silver copper chloride (Ag2CuCl3) (Imm2) | ML-r2SCAN meta-GGA | hole effective mass: 2.17 mₑ
barium cadmium antimonide (BaCdSb) (C2/m), (001) slab, from the bulk band edges | ML-r2SCAN+rVV10 | ionization potential: 2.80 eV
crystalline AuTaN2/amorphous alumina, with 7 interfacial O atoms per nm² | ML-r2SCAN meta-GGA (remark: a learned potential made the glass) | unrelaxed interfacial separation energy per unit area: 3.00 J/m2
Sr4CdFe3Sn4O24 (P2_1), at 300 kelvin | ML-r2SCAN meta-GGA | isotopically pure κ_ph: 2.19 W/mK
film of zirconium trialuminide on aluminum arsenide (001) | ML-r2SCAN with HSE06 band edges (remark: this method failed a lab check) | Schottky barrier Φ_n: 0.70 eV
Lu3SbPO (P21/m) | ML-r2SCAN+rVV10 | rigidity modulus: 46.9 GPa
film of rhodium(001) on lanthanum scandate (001) | ML-r2SCAN+rVV10 (remark: this method failed a lab check) | interfacial work of separation: 1.92 J/m2
(11-2) B3AsO6 surface (C2/c), from the bulk band edges | ML-r2SCAN meta-GGA | ionization potential: 7.91 eV
film of CuAu(101) on iridium monosilicide (010) | ML-r2SCAN+rVV10 (remark: this method failed a lab check) | interfacial work of separation: 2.94 J/m2
InAlP (In content 6.25%)–In0.125Al0.875As0.6875P0.3125 heterointerface (substrate: In0.25Al0.75As(001)) | ML-HSE06 + spin-orbit coupling (remark: this method failed a lab check) | valence-band offset (In0.0625Al0.9375P minus In0.125Al0.875As0.6875P0.3125): -0.22 eV
amorphous B46Si34Zr20 oxide | ML-r2SCAN+rVV10 (remark: a learned potential made the glass) | formation energy per atom: -2.90 eV per atom
lanthanum magnesium indium arsenide (LaMg3InAs4) (P6_3mc) | ML-r2SCAN+rVV10 | estimated bandgap energy: 0.86 eV